Calculated results with some random noise added

monoclinic ZrO2 (P21/c), nearest-neighbor pair of Hf substituting for Zr and Ca at a Zr site by approximate HSE06 (remark: the host may rearrange around Ca_Zr–Hf_Zr(0)) => location of ε(0/-2) above the valence band edge 0.79 eV